Learned estimates of DFT results for real and hypothetical materials (not simulated directly):

At the ML-r2SCAN+rVV10 with HSE06 band edges level, sodalite-type Ca$_{4}$Al$_{6}$O$_{13}$(100) covered by hexagonal CdS(10-10) shows a VBO (CdS − Ca$_{4}$Al$_{6}$O$_{13}$) of 1.2 eV.
At the ML-r2SCAN with HSE06 band edges level, zinc at the lithium position ($\mathrm{Zn_{Li}}$) in Li$_{2}$PdO$_{2}$ [Immm, no. 71] (remark: further charges may be stable) shows a (+/0) thermodynamic transition level above the valence band edge of 2.2 eV.
According to an ML model of the study of adsorption in HSE06+D4 (starting from r2SCAN's structures), the (10-10) face of Zr$_{2}$GeN [P6$_{3}$/mmc, no. 194] has a HSE06+D4 adsorption energy of nitrogen of -0.8 eV.
At the ML-PBEsol level, Sr$_{3}$Ga$_{9}$TePd$_{4}$ [Immm, no. 71] shows an electron-phonon resistivity at 300 K of 40 micro-ohm cm.
At the ML-r2SCAN level, TbPdSb [F-43m, no. 216] (at 300 K) shows a lattice thermal conductivity κ$_{pure}$ of isotopically pure material of 7 W m-1 K-1.
At the ML-r2SCAN+U level, Na$_{3}$MoO$_{5}$ [P-3, no. 147] shows an effective hole mass of 24 m_e.
According to an ML model of a learned potential, amorphous Si73V23Y4 oxynitride with 18% N has a specific mass of 2.8 g/cm3.
According to ML-r2SCAN+rVV10 with HSE06 band edges, lithium at the strontium position ($\mathrm{Li_{Sr}}$) in tristrontium diantimonide [P4$_{2}$/m, no. 84] (remark: further charges may be stable) has a (+/0) thermodynamic transition level above the valence band edge of 0.1 eV.
According to ML-r2SCAN, KRb7Au2O(20-1) surface [Pm] has a surface energy σ of 0.1 J m⁻².
At the ML-r2SCAN level, Sc$_{3}$RuC$_{4}$/Cd$_{2}$SeTe(001) shows an interface energy per unit area of -0.8 J m⁻².
At the ML-r2SCAN+rVV10 level, BL As$_{2}$S$_{3}$ (remark: this method failed a lab check) shows a reversible work of separation per unit interface area of 0.26 J m⁻².
According to ML-r2SCAN+U, KAl15Fe10SnO36 [Pmma] has a shear modulus of elasticity of 84 GPa.
According to ML-r2SCANh, Mn$_{3}$Ta$_{7}$O$_{19}$ [P6$_{3}$/m, no. 176] (remark: without LO-TO splitting) has a highest phonon wavenumber at q = 0 (without LO–TO splitting) of 891 cm-1.
At the ML-r2SCAN with HSE06's shift level, non-crystalline Ba$_{15}$Sb$_{12}$Te$_{68}$Ti$_{5}$ (remark: a learned potential made the glass; this method failed a lab check) shows an estimated Tauc gap of 1.0 eV.
At the ML model of a dielectric-dependent hybrid + SOC level, Sr0.5Pb0.5SnO3/SrSnO3 on LaAl0.5Ga0.5O3(001) (remark: this method failed a lab check) shows a CBO (SrSnO$_{3}$ − Sr$_{0.5}$Pb$_{0.5}$SnO$_{3}$) of 0.0 eV.
According to ML-r2SCAN and r2SCAN+rVV10, CrOF [Pnma, no. 62] has a static dielectric constant κ of 7.